Estimates for ideal, clean interfaces

When I4₁md NbP(001) deposited on Pnnm FeSe₂(010) is calculated with ML-predicted r²SCAN+rVV10 (remark: this method failed a lab check: work of separation), the interfacial work of separation is 2.61 J m⁻².

When Imm2 Cu₂SnTe₃(121) deposited on P3̄m1 AgScSe₂(101̄2) is calculated with ML-predicted r²SCAN+rVV10 (remark: this method failed a lab check: work of separation), the interfacial work of separation is 0.52 J m⁻².